Estimates, from a fitted model

# ML-estimated linear expansion coefficient [ppm/K]; ML-estimated melting point [K]; ML-estimated mean atomic volume [Å³]
Au4Tl2Se3 22 768 24.6
Al1.977Fe0.028Si0.995Se3.5O1.5 8 1216 23.4
RhTiF6 22 911 13.33
Al2Zn2O7 7.9 1519 9.32
Ti0.98In0.02O2 7.0 2018 10.75
Sr1.41La0.59RhO4 10 1922 13.88
HoSbO4 7.0 2058 12.58
Ni0.1Zn0.9O 5.6 1955 11.74
Sr3Ti3B2O12 (P-62m) 8 1781 11.98
HfSe1.3Te0.7 12 1694 26.7
FeH2 17 897 6.18
NbYO3F 9 1950 12.88
CaGeN2 7.2 1812 13.22
VDySr2O6 8 2189 14.21
MgCa4Se5 15 2021 25.1
Mn0.42Pt3.58 9 1853 14.97
NaLuTe2O8 (C2/c) 11 1439 12.26
GeSn6O8 12 1074 18.31
NdCeP 12 1913 26.9
IrHf2S 7.7 2312 17.79
Mg2YbAs2 13 1733 23.1
FeLa3O6 9 2137 15.41
Ba0.001Pb0.999CO3 24 1058 13.51
Sn4Co3 13 1183 17.45